Cs3Bi (Fm-3m, no. 225), at 300 K; ML-r2SCAN+rVV10; isotopically pure lattice thermal conductivity 0.4 W/(m K)